A fitted model's guesses for known or invented materials (not simulated directly):

Formula, Functional, Remark, Hole barrier from the first layer into the second layer [eV]
"interface of InGaAs (In content 50%) with InGaP (In content 37.5%), (001) orientation, at the in-plane lattice constant of GaAs", ML-HSE06 with spin–orbit coupling, this method failed a lab check, 0.61